Learned estimates of DFT results for known or invented materials (not simulated directly):

We ran ML-r2SCAN meta-GGA on BaCa3Mg3CdIn4 [R-3m, No. 166] and found that its room-temperature resistivity is 40.8 uOhm cm.

When AlNi12B6 [R-3m, No. 166] is calculated with ML-r2SCAN meta-GGA, the room-temperature resistivity is 27.0 uOhm cm.

We ran ML-GGA-PBEsol on Mn3Pd8Si5 [P4/mmm, No. 123] and found that its room-temperature resistivity is 41.1 uOhm cm.

When Ru3In2Ga2 [Cmmm] is calculated with ML-r2SCAN meta-GGA, the room-temperature resistivity is 34.4 uOhm cm.

When Tm2CoAs2Pd [Pmc21, No. 26] is calculated with ML-r2SCAN meta-GGA, the room-temperature resistivity is 107 uOhm cm.

We ran ML-r2SCAN meta-GGA on Sm5Y2In2GaBiPt2 [I4/mcm, No. 140] and found that its room-temperature resistivity is 147 uOhm cm.

When Sr6V9Cu3Ag5 [P4/mmm, No. 123] is calculated with ML-GGA-PBEsol, the room-temperature resistivity is 66 uOhm cm.

When CuIrTe2 [P-3m1, No. 164] is calculated with ML-r2SCAN meta-GGA, the room-temperature resistivity is 29.0 uOhm cm.

When Sr7AgAs4Pd6 [P21/m] is calculated with ML-PBEsol + spin-orbit coupling, the room-temperature resistivity is 54 uOhm cm.

When InNiPt2Rh2 [Cmcm, No. 63] is calculated with ML-r2SCAN meta-GGA, the room-temperature resistivity is 21.4 uOhm cm.

When BaCoSi [P4/nmm, No. 129] is calculated with ML-r2SCAN meta-GGA, the room-temperature resistivity is 29.5 uOhm cm.

When SrZn2 [P6/mmm, No. 191] is calculated with ML-r2SCAN meta-GGA, the room-temperature resistivity is 19.6 uOhm cm.

When SrTi2W2MoC6 [R3m, No. 160] is calculated with ML-r2SCAN meta-GGA, the room-temperature resistivity is 96 uOhm cm.

When Sc8CN3 [R-3m] is calculated with ML-r2SCAN meta-GGA, the room-temperature resistivity is 28.0 uOhm cm.

When Sc6CN2S3 [C2/m, No. 12] is calculated with ML-PBEsol + spin-orbit coupling, the room-temperature resistivity is 19.8 uOhm cm.

When Cs13Rb6Te2O4 [P3m1, No. 156] is calculated with ML-r2SCAN meta-GGA, the room-temperature resistivity is 26.5 uOhm cm.

When Y2Rh [Fm-3m, No. 225] is calculated with ML-r2SCAN meta-GGA, the room-temperature resistivity is 54 uOhm cm.

We ran ML-r2SCAN meta-GGA on Ta3Mn4NbC4N4 [Amm2, No. 38] and found that its room-temperature resistivity is 70 uOhm cm.

We ran ML-r2SCAN meta-GGA on AlIn5Pd7Pt4 [Fm-3m] and found that its room-temperature resistivity is 12.1 uOhm cm.

When TiFePtAl [F-43m, No. 216] is calculated with ML-r2SCAN meta-GGA, the room-temperature resistivity is 26.1 uOhm cm.

We ran ML-r2SCAN meta-GGA on Y3TiP5 [P63/mcm, No. 193] and found that its room-temperature resistivity is 36.0 uOhm cm.

When Sc4Al3CoNiPt [R-3m, No. 166] is calculated with ML-r2SCAN meta-GGA, the room-temperature resistivity is 36.6 uOhm cm.

We ran ML-r2SCAN meta-GGA on YCoIn [P-62m] and found that its room-temperature resistivity is 91 uOhm cm.

We ran ML-PBEsol + spin-orbit coupling on U2Zr [P6/mmm, No. 191] and found that its room-temperature resistivity is 50 uOhm cm.